Predictions of a model fitted to DFT for real and hypothetical materials (not simulated directly).

With ML-DFT (r2SCAN), we obtain for the (0001) facet of S1 Sc2 Te2 (P-3m1) a specific surface energy of 0.05 J/m^2. Calculations on TiP metallic glass (atomic ratio Ti:P = 89:11) with ML-DFT (r2SCAN) (remark: a learned potential made the glass) yield a formation energy per atom of -0.22 eV per atom. With ML-DFT (r2SCAN), we obtain for Cs2SnBr2F4 (I4/mmm) a hole effective mass mp* of 3.5 m0. Calculations on ZrIr3(111) (Pm-3m) grown on ZrO2(110) (P21/c) with ML-r2SCAN+rVV10 (remark: this method failed a lab check) yield an ideal work of separation (W_sep) of 2.01 J/m^2.